Predictions of a model fitted to DFT for known or invented materials:

Within ML-r2SCAN+rVV10 with HSE06 band edges, the NbC(100)/single-layer SnS contact (remark: this method failed a lab check) is found to have an electron injection barrier of 0.6 eV.
monolayer ZrS3 on Sn(100) was studied in ML-r2SCAN+rVV10 with HSE06 band edges (remark: this method failed a lab check), where its electron injection barrier equals 0.1 eV.
the Sn(100)/single-layer BiOBr contact was studied in ML-r2SCAN+rVV10 with HSE06 band edges (remark: this method failed a lab check), where its electron injection barrier equals -0.3 eV.
Within ML-r2SCAN+rVV10 with HSE06 band edges, the Zn(0001)/single-layer α-In2Se3 (octahedral In down) contact (remark: this method failed a lab check) is found to have an electron injection barrier of -0.5 eV.
Within ML-r2SCAN+rVV10 with HSE06 band edges, monolayer PbI2 on HfN(100) (remark: this method failed a lab check) is found to have an electron injection barrier of 0.5 eV.
Within ML-r2SCAN+rVV10 with HSE06 band edges, the Pd(100)/single-layer InSe contact (remark: this method failed a lab check) is found to have an electron injection barrier of 0.6 eV.
Within ML-r2SCAN+rVV10 with HSE06 band edges, monolayer GaS on CuZn(110) (remark: this method failed a lab check) is found to have an electron injection barrier of 0.9 eV.
monolayer α-In2Se3 (tetrahedral In down) on Co(0001) was studied in ML-r2SCAN+rVV10 with HSE06 band edges (remark: this method failed a lab check), where its electron injection barrier equals 0.1 eV.
monolayer Bi2Te3 on Os(0001) was studied in ML-r2SCAN+rVV10 with HSE06 band edges (remark: this method failed a lab check), where its electron injection barrier equals -0.7 eV.
Within ML-r2SCAN+rVV10 with HSE06 band edges, the Bi(0001)/single-layer GeSe contact (remark: this method failed a lab check) is found to have an electron injection barrier of 1.0 eV.
Within ML-r2SCAN+rVV10 with HSE06 band edges, the ZrSiS/single-layer MoSSe (Se side down) contact (remark: this method failed a lab check) is found to have an electron injection barrier of 1.2 eV.
the HfN(100)/single-layer ZrS2 contact was studied in ML-r2SCAN+rVV10 with HSE06 band edges (remark: this method failed a lab check), where its electron injection barrier equals 0.3 eV.
the Pt3Sn(111)/single-layer MoSi2N4 contact was studied in ML-r2SCAN+rVV10 with HSE06 band edges (remark: this method failed a lab check), where its electron injection barrier equals 0.9 eV.
monolayer α-In2Se3 (tetrahedral In down) on Mo(110) was studied in ML-r2SCAN+rVV10 with HSE06 band edges (remark: this method failed a lab check), where its electron injection barrier equals 0.5 eV.
the Nb(110)/single-layer PtTe2 contact was studied in ML-r2SCAN+rVV10 with HSE06 band edges (remark: this method failed a lab check), where its electron injection barrier equals 1.0 eV.
Within ML-r2SCAN+rVV10 with HSE06 band edges, the PdBi2/single-layer SnS contact (remark: this method failed a lab check) is found to have an electron injection barrier of 0.8 eV.
the NbC(100)/single-layer PtS2 contact was studied in ML-r2SCAN+rVV10 with HSE06 band edges (remark: this method failed a lab check), where its electron injection barrier equals 0.7 eV.
Within ML-r2SCAN+rVV10 with HSE06 band edges, the PdTe2/single-layer InSe contact (remark: this method failed a lab check) is found to have an electron injection barrier of 0.7 eV.
the Pd(111)/single-layer α-In2Se3 (octahedral In down) contact was studied in ML-r2SCAN+rVV10 with HSE06 band edges (remark: this method failed a lab check), where its electron injection barrier equals -0.2 eV.
the NbN(100)/single-layer antimonene contact was studied in ML-r2SCAN+rVV10 with HSE06 band edges (remark: this method failed a lab check), where its electron injection barrier equals 0.5 eV.
the ZrSiTe/single-layer Sb2Te3 contact was studied in ML-r2SCAN+rVV10 with HSE06 band edges (remark: this method failed a lab check), where its electron injection barrier equals 0.4 eV.
Within ML-r2SCAN+rVV10 with HSE06 band edges, the TiSe2/single-layer SnS contact (remark: this method failed a lab check) is found to have an electron injection barrier of 1.9 eV.
Within ML-r2SCAN+rVV10 with HSE06 band edges, monolayer h-BN on Pt(111) (remark: this method failed a lab check) is found to have an electron injection barrier of 3.9 eV.
Within ML-r2SCAN+rVV10 with HSE06 band edges, the In(001)/single-layer α-In2Se3 (tetrahedral In down) contact (remark: this method failed a lab check) is found to have an electron injection barrier of 0.2 eV.